HgCdO₂(111̄) on a Ni(111) substrate was studied in ML-r2SCAN+rVV10 (remark: this method failed a lab check), where its separation work equals 1.93 J/m2. Within ML-r2SCAN, Ba2SiSe4 in I-4 (temperature: 300) is found to have a lattice contribution to the thermal conductivity at 300 K (directional average, single isotope per element, r2SCAN + BTE) of 0.82 W/m-K. Al at infinite dilution in Mg in I4̄3m was studied in ML-r2SCAN, where its ΔH_sol (elemental solute reference) equals -0.04 eV. A neutral Cl vacancy in Cs2BaCl4 in I-42d (Cl-rich) was studied in ML-r2SCAN+rVV10, where its formation enthalpy equals 4.94 eV. Within ML-HSE06, the point defect N_Si in In₂GeSiP₄ in I4̄ (remark: further charges may be stable) is found to have an E(-1/0) - E_VBM of 0.68 eV. Within ML-r2SCAN+rVV10 with HSE06 band edges, P6422 TaSi2(10-10) on P-4m2 InGaAs2(112) [zincblende (110)] (remark: this method failed a lab check) is found to have a Φ_Bn of 0.14 eV. Al₆GaIr₉N₂ in P6/mmm was studied in ML-r2SCAN, where its bulk modulus K equals 255 GPa. Within ML-r2SCAN with hybrid band edges, 3C-SiC with an amorphous La₀.₈Si₀.₂O₁.₆ overlayer (remark: a learned potential made the glass; this method failed a lab check) is found to have an electron tunneling barrier of 3.20 eV. Within ML-HSE06, Ca₂ScAgTe₄ in P2/m is found to have an estimated E_g of 0.94 eV. Within ML-PBEsol, a (0001)-oriented surface of Fe₂SnGe in P6mm is found to have an E_vac − E_F of 4.85 eV. KCuHfSe₃ in Pnma (temperature: 300) was studied in ML-r2SCAN, where its lattice contribution to the thermal conductivity at 300 K (directional average, single isotope per element, r2SCAN + BTE) equals 1.32 W/m-K. KMgSeO₂ in P3̄m1 was studied in ML-HSE06, where its high-frequency dielectric constant ε_∞ equals 3.07.